Compound, Space group, Case, Theory, Remark, Result
SrZr2As2O, P4/mmm, -, ML-LDA, -, rigidity modulus 36.7 GPa
amorphous Cu32La26Ta21Si21 oxide, -, -, ML-r²SCAN, a learned potential made the glass, zero-frequency dielectric constant 15.7
monolayer TiS3 on Nb(110), -, -, ML-r²SCAN+rVV10, -, ideal work of separation (unrelaxed) 6.30 J/m²
HfSc2Cu3PS5, P4/m, -, ML-G0W0 with spin-orbit coupling, -, estimated energy band gap 1.03 eV
Sr2SiTiO6, R-3m, "neutral O vacancy defect, O-rich limit", ML-r²SCAN+U, -, energy of formation 5.29 eV
Na2(CF3)F2, Cm, (3 1 0) facet, ML-r²SCAN+rVV10, -, E_surf 0.30 J/m²
Cu8ZnSi2, Immm, (1 2 3) facet, an ML model of the study of adsorption in HSE06 (starting from r²SCAN's structures), -, DFT-HSE06 adsorption energy of atomic sulfur -1.20 eV
"Zn0.125Cd0.1875Mg0.6875Se/InAs heterostructure, pseudomorphic on In0.875Ga0.125As0.8125P0.1875(001)", -, -, ML-HSE06 + spin-orbit coupling, this method failed a lab check, ΔEv (Zn0.125Cd0.1875Mg0.6875Se relative to InAs) -1.44 eV
amorphous B56La37Si7 oxynitride with 69% N, -, -, ML-r²SCAN+rVV10, a learned potential made the glass, density (d) 4.54 g/cm³
CaZnGe2O6, C2/c, "(0 1 0) facet, from the bulk band edges", ML-r²SCAN, -, VBM depth below vacuum 7.44 eV
ordered La2Ga0.5Al0.5, C2/m, -, ML-PBEsol + spin-orbit coupling, -, bulk resistivity at room temperature 100 μΩ-cm
"orthorhombic ThSe2(001) grown on hexagonal Dy(0001), coincidence cell 2", -, -, ML-r²SCAN+rVV10, this method failed a lab check, ideal work of separation (W_sep) 2.08 J/m²